Estimated by a model fitted to DFT

{"compound": "Fm-3m Pt(111) on Pnma NiSi(111)", "method": "ML-predicted r2SCAN+rVV10", "interfacial work of separation [J/m2]": 4.57}
{"compound": "tetragonal BaNb7O9(001) deposited on tetragonal Mo2B(211)", "method": "ML-predicted r2SCAN+rVV10", "interfacial work of separation [J/m2]": 1.85}
{"compound": "orthorhombic ZrSi2(010) deposited on tetragonal Co2B(211)", "method": "ML-predicted r2SCAN+rVV10", "interfacial work of separation [J/m2]": 4.53}
{"compound": "orthorhombic Y3Ge5(001) deposited on cubic KH(100)", "method": "ML-predicted r2SCAN+rVV10", "remark": "this method failed a lab check: work of separation", "interfacial work of separation [J/m2]": 0.51}
{"compound": "tetragonal TiGa3(001) deposited on tetragonal ZrSiS(001)", "method": "ML-predicted r2SCAN+rVV10", "interfacial work of separation [J/m2]": 1.28}
{"compound": "Ni(001) in contact with MoB(112)", "method": "ML-predicted r2SCAN+rVV10", "remark": "this method has passed no lab check, and failed one on pairs that react", "interfacial work of separation [J/m2]": 4.69}
{"compound": "tetragonal Pd4Se(100) deposited on hexagonal Os(10-11)", "method": "ML-predicted r2SCAN+rVV10", "interfacial work of separation [J/m2]": 4.62}
{"compound": "cubic Pt(111) deposited on trigonal PtSe2(0001)", "method": "ML-predicted r2SCAN+rVV10", "interfacial work of separation [J/m2]": 1.62}